Surrogate-model predictions

red lead (100) deposited on strontium fluoride (110) was studied in ML-predicted r²SCAN+rVV10, where its ideal work of separation (W_sep) equals 0.48 J m⁻².
Within ML-predicted r²SCAN+rVV10, P63/mmc Nd(0001) on Fm-3m Li2O(111) (remark: this method failed a lab check: work of separation) is found to have an ideal work of separation (W_sep) of 0.54 J m⁻².
potassium (110) deposited on Bi12GeO20 (110) was studied in ML-predicted r²SCAN+rVV10 (remark: this method failed a lab check: work of separation), where its ideal work of separation (W_sep) equals 1.11 J m⁻².
Within ML-predicted r²SCAN+rVV10, divanadium carbide (110) deposited on barium magnesium fluoride (010) (remark: this method failed a lab check: work of separation) is found to have an ideal work of separation (W_sep) of 1.19 J m⁻².
Within ML-predicted r²SCAN+rVV10, lanthanum monotelluride (100) deposited on TmAu (110) is found to have an ideal work of separation (W_sep) of 1.25 J m⁻².
Within ML-predicted r²SCAN+rVV10, FeCo (110) deposited on calcium chloride (100) (remark: this method failed a lab check: work of separation) is found to have an ideal work of separation (W_sep) of 0.73 J m⁻².
Within ML-predicted r²SCAN+rVV10, ruthenium aluminide (110) deposited on bismuth ruthenate (110) is found to have an ideal work of separation (W_sep) of 2.78 J m⁻².
PrCd (110) deposited on Ta3B2 (100) was studied in ML-predicted r²SCAN+rVV10, where its ideal work of separation (W_sep) equals 2.95 J m⁻².
tantalum nitride (11-20) [P-62m] deposited on barium stannate (100) was studied in ML-predicted r²SCAN+rVV10 (remark: this method failed a lab check: work of separation), where its ideal work of separation (W_sep) equals 1.7 J m⁻².
Fd-3m LiGa(100) on I-43d Cu15Si4(100) was studied in ML-predicted r²SCAN+rVV10, where its ideal work of separation (W_sep) equals 2.26 J m⁻².
gold (110) deposited on lanthanum oxytelluride (103) was studied in ML-predicted r²SCAN+rVV10 (remark: this method failed a lab check: work of separation), where its ideal work of separation (W_sep) equals 1.14 J m⁻².
P-3m1 Sc2C(0001) on C2/c LuNbO4(010) was studied in ML-predicted r²SCAN+rVV10 (remark: this method failed a lab check: work of separation), where its ideal work of separation (W_sep) equals 1.77 J m⁻².
Ce(111) on C-ended Ti3AlC(001) (antiperovskite structure) was studied in ML-predicted r²SCAN+rVV10 (remark: this method has passed no lab check, and failed one on pairs that react), where its separation work equals 2.72 J m⁻².
Within ML-predicted r²SCAN+rVV10, Nb3S4 (10-10) deposited on Nb3Se4 (10-10) is found to have an ideal work of separation (W_sep) of 2.04 J m⁻².
Within ML-predicted r²SCAN+rVV10, Co2FeAl (111) deposited on Ba3Nb2O8 (0001) (remark: this method failed a lab check: work of separation) is found to have an ideal work of separation (W_sep) of 0.36 J m⁻².
CuAu3 (110) deposited on La2TiO5 (001) was studied in ML-predicted r²SCAN+rVV10 (remark: this method failed a lab check: work of separation), where its ideal work of separation (W_sep) equals 1.36 J m⁻².